Surrogate-model predictions

Compound & Method & Remark & Work of separation [J/m²] \\
\hline
tetragonal Zr5Te4(110) deposited on orthorhombic TlF3(010) & ML-r2SCAN+rVV10 & this method failed a lab check: work of separation & 3.78 \\
rhombohedral YOF(01-12) deposited on rhombohedral KLuS2(0001) & ML-r2SCAN+rVV10 & - & 0.32 \\